ML estimates for known or invented materials

non-crystalline Ge–Te–Se (16 at.% Ge, 64 at.% Te and 20 at.% Se) / ML-r2SCAN meta-GGA (remark: a learned potential made the glass) / DC dielectric constant 23.5
non-crystalline Hf0.58Si0.35Ta0.07Ox / ML-r2SCAN meta-GGA (remark: a learned potential made the glass) / DC dielectric constant 11.7
amorphous Nb85Ti15 oxide / ML-r2SCAN meta-GGA (remark: a learned potential made the glass) / DC dielectric constant 25.4
non-crystalline TiBaOx (Ti:Ba = 89:11) / ML-r2SCAN meta-GGA (remark: a learned potential made the glass) / DC dielectric constant 28.5
non-crystalline silicon boron oxynitride (Si0.74B0.26O1.431N0.293) / ML-r2SCAN meta-GGA (remark: a learned potential made the glass) / DC dielectric constant 4.19
amorphous Ge53W41Ta6 oxide / ML-r2SCAN meta-GGA (remark: a learned potential made the glass) / DC dielectric constant 7.7
amorphous Nb51Mg37P12 oxide / ML-r2SCAN meta-GGA (remark: a learned potential made the glass) / DC dielectric constant 15.3
amorphous Si46La35Zr19 oxynitride with 35% N / ML-r2SCAN meta-GGA (remark: a learned potential made the glass) / DC dielectric constant 17.5
non-crystalline SiMgGeOx (Si:Mg:Ge = 93:5:2) / ML-r2SCAN meta-GGA (remark: a learned potential made the glass) / DC dielectric constant 4.06
non-crystalline SiH (atomic ratio Si:H = 63:37, ρ = 2.019 g/cm³) / ML-r2SCAN meta-GGA (remark: a learned potential made the glass) / DC dielectric constant 11.4
amorphous Y51Ta49 oxide / ML-r2SCAN meta-GGA (remark: a learned potential made the glass) / DC dielectric constant 19.4
amorphous Ta87Fe13 oxide / ML-r2SCAN meta-GGA (remark: a learned potential made the glass) / DC dielectric constant 18.9
non-crystalline Al–Sb–Se (9 at.% Al, 42 at.% Sb and 49 at.% Se) / ML-r2SCAN meta-GGA (remark: a learned potential made the glass) / DC dielectric constant 26.9
non-crystalline boron silicon oxynitride (B0.61Si0.39O0.694N0.667) / ML-r2SCAN meta-GGA (remark: a learned potential made the glass) / DC dielectric constant 4.84
non-crystalline Ge–Si–Se (42 at.% Ge, 18 at.% Si and 40 at.% Se) / ML-r2SCAN meta-GGA (remark: a learned potential made the glass) / DC dielectric constant 15.1
non-crystalline As–Se–S (19 at.% As, 71 at.% Se and 10 at.% S) / ML-r2SCAN meta-GGA (remark: a learned potential made the glass) / DC dielectric constant 9.0
non-crystalline germanium titanium oxide (Ti/(Ge+Ti) = 0.16) / ML-r2SCAN meta-GGA (remark: a learned potential made the glass) / DC dielectric constant 6.65
non-crystalline Zr0.56Ba0.32Ta0.12Ox / ML-r2SCAN meta-GGA (remark: a learned potential made the glass) / DC dielectric constant 18.4
non-crystalline Hf0.61La0.2Zr0.14Y0.05Ox / ML-r2SCAN meta-GGA (remark: a learned potential made the glass) / DC dielectric constant 21.1
non-crystalline Si0.72La0.28Ox / ML-r2SCAN meta-GGA (remark: a learned potential made the glass) / DC dielectric constant 8.8
non-crystalline Ti0.58Zn0.18Ga0.13Zr0.11Ox / ML-r2SCAN meta-GGA (remark: a learned potential made the glass) / DC dielectric constant 24.2
amorphous Al77Mg17Hf6 oxide / ML-r2SCAN meta-GGA (remark: a learned potential made the glass) / DC dielectric constant 9.4
non-crystalline As–P–Te–Se (26 at.% As, 20 at.% P, 30 at.% Te and 24 at.% Se) / ML-r2SCAN meta-GGA (remark: a learned potential made the glass) / DC dielectric constant 18.7
non-crystalline silicon yttrium titanium oxynitride (Si0.52Y0.31Ti0.17O1.123N0.481) / ML-r2SCAN meta-GGA (remark: a learned potential made the glass) / DC dielectric constant 13.3